Approximate values from a learned model for materials that may not exist (not simulated directly):

When the interface between crystalline Mo3ZrN4 and amorphous Al2O3 is calculated with ML-r2SCAN meta-GGA (remark: a learned potential made the glass; this method failed a lab check), the effective metal work function is 3.43 eV.

We ran ML-r2SCAN meta-GGA on LuMo on amorphous SiO2 (remark: a learned potential made the glass; this method failed a lab check) and found that its effective metal work function is 3.32 eV.